These calculated values have been blurred a little, so none is exact

{"formula": "α-Al2O3", "case": "complex of substitutional C on the O sublattice and Ga at an Al site", "xc": "approximate HSE06", "binding energy (positive if they attract) (C_O(+2) + Ga_Al(0) → C_O–Ga_Al(+2)) [eV]": 0.93}
{"formula": "α-quartz SiO2", "case": "1NN complex of Mg occupying one Si site with the N_O substitutional defect", "xc": "approximate HSE06", "remark": "Mg_Si–N_O can rearrange into a lower defect; the host may rearrange around Mg_Si(+1); a lower state of Mg_Si(+1) may be missing", "energy gain upon Mg_Si(+1) + N_O(+1) → Mg_Si–N_O(+2) [eV]": 4.93}
{"formula": "ZB InP", "case": "vacancy on the P site beside Mg substituting for In", "xc": "approximate HSE06", "binding energy in the neutral charge state [eV]": 2.04}
{"formula": "zircon, ZrSiO4", "case": "complex of the O vacancy and a vacant O site", "xc": "approximate HSE06", "location of ε(+1/0) above the valence band edge [eV]": 3.94}
{"formula": "wurtzite AlN", "sg": "P63mc", "case": "C on N's site next to Ti on Al's site", "xc": "approximate HSE06", "reaction energy gain for C_N(0) + Ti_Al(+1) → C_N–Ti_Al(+1) [eV]": 0.13}
{"formula": "4H-carborundum", "sg": "P63mc, hexagonal", "case": "defect pair of vanadium incorporated on the silicon sublattice and fluorine incorporated on the carbon sublattice", "xc": "approximate DFT-HSE06", "transition level above valence band (0/-1) [eV]": 2.51}
{"formula": "diamond-cubic Ge", "sg": "Fd-3m", "case": "C on Ge's site next to Ga on Ge's site", "xc": "approximate HSE06", "binding energy for E_F pinned at mid-gap [eV]": 0.43}
{"formula": "baddeleyite (ZrO2)", "case": "Ga on Zr's site next to Sr on Zr's site", "xc": "approximate HSE06", "Fermi-level-dependent binding energy at mid-gap [eV]": 0.09}
{"formula": "bcc Ta", "case": "vacancy-mediated Ti_Ta (V_Ta partner)", "xc": "approximate r2SCAN", "migration enthalpy (in all three dimensions) [eV]": 0.68}
{"formula": "HfZrO4", "sg": "Pc", "case": "complex of a N_O substitution and substitutional N on the O sublattice, an ordered alloy", "xc": "approximate HSE06", "ε(+3/+2) above the valence band maximum [eV]": 2.07}
{"formula": "monoclinic HfO2", "case": "single H interstitial adjacent to substitutional Sn on the Hf site", "xc": "approximate HSE06", "charge-neutral pair binding energy [eV]": 0.75}
{"formula": "zinc-blende GaAs", "sg": "F-43m", "case": "nearest-neighbor pair of a vacant Ga site and Be replacing a Ga atom", "xc": "approximate HSE06", "remark": "Be_Ga–v_Ga can rearrange into a lower defect; v_Ga can rearrange into a lower defect", "binding energy (positive if they attract) (Fermi level at mid-gap) [eV]": -0.44}